Approximate values: calculated results with some random noise added.

We consider a pair made of an O atom occupying a N lattice site and an O atom occupying a N lattice site (O_N–O_N) in beta-N4Si3 (#176), for which the approximate PBE0 (+2/0) CTL above the VBM is 3.39 eV.
Note on the WSi2 (110)/Bi2Se3 monolayer contact (remark: the sheet didn't stay whole): work of adhesion W_adh for rigid separation with approximate r2SCAN+rVV10 is about 0.94 J/m^2.
Question: For a crystalline Ir3W/Al2O3 stack, with 7 interfacial O atoms per nm² (remark: a learned potential made the glass), what is the work of adhesion Wad for rigid separation in approximate DFT (r2SCAN)? Answer: 1.91 J/m^2.
Estimated ΔE_seg (bulk reference) for P for Si in plane 1 (site 6, with 4 Ti and 3 Si as neighbours) at a contact of amorphous Ti0.50Si0.50 on Si, wide sample 4 (approximate r2SCAN (VASP, relaxed, force limit: 0.01)): about -0.58 eV.
Turning to hexagonal AlN (10-10) on a rhombohedral B6P (0001) substrate, the approximate r2SCAN+rVV10 with HSE06 band edges band offset CBM(AlN) − CBM(B6P) amounts to 1.3 eV.
The approximate hybrid DFT (HSE06) number for the E_bind (positive means attraction) for neutral defects of a pair made of a Ge atom occupying a Si lattice site and a Si-site vacancy (Ge_Si–V_Si) in 4H-CSi (remark: Ge_Si–v_Si(0) can rearrange into a lower defect; Ge_Si–v_Si can rearrange into a lower defect; v_Si can rearrange into a lower defect) is about 0.07 eV.
Our approximate r2SCAN+rVV10 with HSE06 band edges estimate of the band offset VBM(Sb2Se3) − VBM(LaOF) for Pnma Sb2Se3(100) on P4/nmm LaOF(100) is 1.52 eV.
In approximate DFT (r2SCAN), the upper limit of the migration energy for three-dimensional diffusion associated with diffusion of interstitial Hf in monoclinic Al2O3 (#12, θ-phase, net charge +4) (remark: The lowest form distorts the whole of the smaller supercell, so paths through it had only the larger one's lighter search; In r2SCAN a form with the displaced host atom further from the guest, or the host further rearranged, lies up to 0.3 eV below the lowest compact form) is about 3.4 eV.
